According to ML-DFT (r2SCAN), CuAu$_{4}$Zn$_{7}$ [P$\bar{1}$] has an electrical resistivity at 300 K of 11 uOhm cm.

According to ML-DFT (PBEsol), SrMn$_{2}$Ga$_{2}$C [P4/mmm] has an electrical resistivity at 300 K of 55 uOhm cm.

According to ML-DFT (r2SCAN), Lu$_{2}$B$_{4}$Ir$_{3}$Rh$_{3}$ [P6/mmm] has an electrical resistivity at 300 K of 31 uOhm cm.

According to ML-DFT (r2SCAN), Lu$_{2}$CdGe$_{2}$ [P4/mbm] has an electrical resistivity at 300 K of 34 uOhm cm.

According to ML-PBEsol+SOC, CePuH4 [P4/mmm] has an electrical resistivity at 300 K of 57 uOhm cm.

According to ML-DFT (PBEsol), Mo$_{6}$RhN$_{4}$ [I4/mmm] has an electrical resistivity at 300 K of 36 uOhm cm.

At the ML-DFT (r2SCAN) level, Li$_{2}$PtAl [F$\bar{4}$3m] shows an electrical resistivity at 300 K of 7 uOhm cm.

According to ML-DFT (r2SCAN), Ga$_{2}$Rb$_{2}$Ta$_{3}$WO$_{12}$ [R3m] has an electrical resistivity at 300 K of 64 uOhm cm.

According to ML-PBEsol+SOC, SrNb$_{7}$O$_{9}$ [P4/mmm] has an electrical resistivity at 300 K of 40 uOhm cm.

At the ML-DFT (r2SCAN) level, Mg$_{2}$InBi$_{2}$ [P$\bar{3}$m1] shows an electrical resistivity at 300 K of 57 uOhm cm.

At the ML-DFT (r2SCAN) level, RhCu3Sb8 [P2/m] shows an electrical resistivity at 300 K of 23 uOhm cm.

According to ML-DFT (r2SCAN), Mg$_{3}$In$_{3}$Ag$_{20}$Hg$_{6}$ [Pmma] has an electrical resistivity at 300 K of 11 uOhm cm.

At the ML-DFT (r2SCAN) level, Zr$_{3}$SiC$_{2}$ [P6$_{3}$/mmc] shows an electrical resistivity at 300 K of 27 uOhm cm.

At the ML-DFT (r2SCAN) level, HfNb$_{2}$B$_{6}$ [P6/mmm] shows an electrical resistivity at 300 K of 9 uOhm cm.

At the ML-DFT (r2SCAN) level, La15AlNi34Ge2Pd [P4/nmm] shows an electrical resistivity at 300 K of 94 uOhm cm.

At the ML-DFT (r2SCAN) level, CsRh$_{5}$As$_{3}$ [Cmcm] shows an electrical resistivity at 300 K of 101 uOhm cm.

According to ML-DFT (r2SCAN), ZnCaAl$_{2}$ [I4/m] has an electrical resistivity at 300 K of 23 uOhm cm.

According to ML-PBEsol+SOC, SrBiAl$_{6}$ [P4/mmm] has an electrical resistivity at 300 K of 23 uOhm cm.

According to ML-PBEsol+SOC, MgAl3B8 [P6/mmm] has an electrical resistivity at 300 K of 5 uOhm cm.

At the ML-DFT (PBEsol) level, LiCr2P2 [P6/mmm] shows an electrical resistivity at 300 K of 66 uOhm cm.

According to ML-DFT (r2SCAN), Ti$_{2}$SiN [P6$_{3}$/mmc] has an electrical resistivity at 300 K of 18 uOhm cm.

According to ML-DFT (r2SCAN), Zr$_{3}$BSe$_{2}$ [Cm] has an electrical resistivity at 300 K of 31 uOhm cm.

At the ML-DFT (r2SCAN) level, Ba$_{2}$Hf$_{2}$Nb$_{3}$Pd$_{2}$ [Pnma] shows an electrical resistivity at 300 K of 92 uOhm cm.

At the ML-PBEsol+SOC level, TiCuLa$_{2}$ [P$\bar{3}$m1] shows an electrical resistivity at 300 K of 117 uOhm cm.